These notes report only estimates from a machine-learned model of what the named methods would give, not calculations or measurements. Some random noise has been added.

In ML-predicted r²SCAN, the interface segregation energy (referenced to the dopant inside the semiconductor, negative if the best interface site attracts it) associated with the Fe interstitial at the junction of Yb (fcc) and SiGe(110) (remark: an idealized interface) is -1.84 eV.
We report the ML-predicted HSE06 binding energy Eb (neutral defects, positive = bound) for the zirconium interstitial paired with the niobium interstitial in Ge as 1.7 eV.
Question: For Sb on Si's site next to Zn on Si's site in zinc-blende SiGe (F-43m, an ordered alloy), what is the pair binding energy (neutral pair from neutral constituents, isolated defects minus complex) in ML-predicted HSE06? Answer: 1.71 eV.
The short answer is that the ML-predicted r²SCAN interface segregation energy for the Au interstitial at the Ge(111) face beneath a layer of Zr2Rh (relaxed from COD 1524522) (remark: an idealized interface) is -3.0 eV.
The ML-predicted r²SCAN+rVV10 functional places the work of separation for Co(0001) on X1 oxyorthosilicate-type La2SiO5(100) with Si at a dose of 2.9e14 cm^-2 trapped beneath the film (remark: this method failed a lab check: a work of adhesion's change between two substrates) at 1.4 J/m2.
Note on the product of an adsorbed Ni atom falling into an empty W lattice site in 1L-WSe2: pair stabilization energy (energy saved by combining two neutral defects into a neutral complex) with ML-predicted HSE06 is 4.0 eV.
For a system consisting of As on the S sublattice immediately neighbouring the O-on-S substitution in 1L-WS2, the ML-predicted HSE06 neutral complex binding energy is 0.3 eV.
For the pair binding energy for neutral defects (isolated defects minus complex) for substitutional Mn complexed with a Cr interstitial defect in diamond cubic silicon, the ML-predicted HSE06 value is 2.57 eV.
Modelling Ag on Si's site next to Li on Si's site in diamond cubic Si (Fd-3m) with ML-predicted HSE06, one finds that the binding energy of the complex for neutral pair from neutral constituents (positive = bound) is 2.0 eV.
In the case of the (V_N–Hf_i) defect complex in zinc-blende BN, the pair binding energy (neutral pair from neutral constituents, > 0 is attractive) from ML-predicted HSE06 is about 6.9 eV.
The ML-predicted r²SCAN value of the interfacial segregation energy (energy at the preferred interface site, taking the semiconductor interior as zero) for C at a site normally held by Ge at the interface of Ge(001) with an overlayer of Ti (hcp) (remark: an idealized interface) is -3.0 eV.
Note that the ML-predicted r²SCAN segregation energy (best interface site versus semiconductor bulk, negative values favour pile-up) for one O atom in an interstitial position at the interface between BaGe6 and Si(001) (remark: an idealized interface) is -0.8 eV.
ML-predicted r²SCAN+rVV10 work of adhesion (energy per area to part the interface into relaxed surfaces, leaving the impurity where the energy is lower) for the CoAl(110)/Mo-terminated A15-type Mo3Si(001) boundary decorated with 7.7 atoms/nm² of S (remark: this method has passed no lab check, and failed one on pairs that react): 1.85 J/m2.
Evaluating the pairing energy (energy cost of separating the pair) for neutral defects for a defect pair of an interstitial N atom and an interstitial S atom (N(i)–S(i)) in zinc-blende Si0.5Ge0.5 (modeled as an ordered alloy) with ML-predicted HSE06 gives 0.9 eV.
Within the ML-predicted r²SCAN approximation, the minimum segregation energy (interface minus semiconductor interior, at the most favourable site) for a single N interstitial at the interface that Si(001) forms with Y2Au (remark: an idealized interface) takes the value about -2.9 eV.
At the ML-predicted HSE06 level, the association energy (neutral defects, positive = bound) for the tin–cobalt complex (SnSi–CoGe) in zinc-blende Si0.5Ge0.5 (compositionally ordered alloy) is 0.3 eV.
The ML-predicted r²SCAN+rVV10 prediction for the separation energy per unit area (after relaxation, impurity kept on the side that minimizes the energy) of the RuAl(110)/HfO2(210) (polar orthorhombic hafnia type) interface after the addition of a sheet density of 3.5e14 N atoms per cm² (remark: this method failed a lab check: a work of adhesion's change between two substrates) is about 1.4 J/m2.
The ML-predicted r²SCAN number for the bulk-to-interface transfer energy (dopant energy at the best interface site minus that in the semiconductor) of the Mo interstitial at the Si(110) face beneath a layer of Ta3Sn (relaxed from COD 4123983) (remark: an idealized interface) is -3.0 eV.
